Machine-learning estimates, not calculations

Pm-3m FeCo(110) on P42/mnm SnO2(100) was studied in ML-predicted r²SCAN+rVV10 (remark: this method failed a lab check: work of separation), where its interfacial work of separation equals 2.73 J/m².
Within ML-predicted r²SCAN+rVV10, Im-3m V(111) on C2/m TaTe2(20-1) is found to have an interfacial work of separation of 1.89 J/m².
Within ML-predicted r²SCAN+rVV10, Fm-3m Co2MnGa(100) on C2/m Pt3Si(110) is found to have an interfacial work of separation of 4.38 J/m².
NiMnSb (110) on top of TiPtGe (110) was studied in ML-predicted r²SCAN+rVV10 (remark: this method failed a lab check: work of separation), where its interfacial work of separation equals 3.54 J/m².
R-3m LiPb(10-11) on Cmc21 Cs2Se3(010) was studied in ML-predicted r²SCAN+rVV10 (remark: this method failed a lab check: work of separation), where its interfacial work of separation equals 0.74 J/m².
P42/n Nb3Si(100) on R-3c Fe2O3(01-12) was studied in ML-predicted r²SCAN+rVV10 (remark: this method failed a lab check: work of separation), where its interfacial work of separation equals 2.62 J/m².
SrMg (111) on top of InP (110) was studied in ML-predicted r²SCAN+rVV10 (remark: this method failed a lab check: work of separation), where its interfacial work of separation equals 1.51 J/m².
Within ML-predicted r²SCAN+rVV10, MgCl₂ (0001) on top of MnTe (0001) is found to have an interfacial work of separation of 0.11 J/m².
Fd-3m NdPt2(100) on Immm Li2PdO2(001) was studied in ML-predicted r²SCAN+rVV10 (remark: this method failed a lab check: work of separation), where its interfacial work of separation equals 1.58 J/m².
Within ML-predicted r²SCAN+rVV10, Al (100) on top of ZrTe₃ (001) is found to have an interfacial work of separation of 0.59 J/m².
Within ML-predicted r²SCAN+rVV10, R32 Ni3S2(21-31) on R-3m RbHoSe2(10-14) (remark: this method failed a lab check: work of separation) is found to have an interfacial work of separation of 0.75 J/m².
Within ML-predicted r²SCAN+rVV10, Pm-3m MgAg(110) on P6/mmm YCu5(10-10) is found to have an interfacial work of separation of 2.12 J/m².
RbN₃ (001) on top of cubic GaN (110) was studied in ML-predicted r²SCAN+rVV10, where its interfacial work of separation equals 0.83 J/m².
NiSb (10-11) on top of Al (100) was studied in ML-predicted r²SCAN+rVV10, where its interfacial work of separation equals 3 J/m².
monoclinic Ga₂O₃ (100) on top of ZnAl₂Te₄ (100) was studied in ML-predicted r²SCAN+rVV10, where its interfacial work of separation equals 0.2 J/m².
a Zr (0001) coating on CaZrO₃ (001) was studied in ML-predicted r²SCAN+rVV10 (remark: this method failed a lab check: a work of adhesion's change between two substrates), where its interfacial work of separation equals 2.19 J/m².